Surrogate-model predictions

When the Al-Ga pair (Al_{Mo}–Ga_{Mo}) in 2H-MoS2 in P6_3/mmc is calculated with ML-predicted HSE06, the binding energy E_b for (Al_{Mo}-Ga_{Mo})⁻ from Al_{Mo}⁻ + Ga_{Mo}⁰ (positive if bound) is 0.47 eV.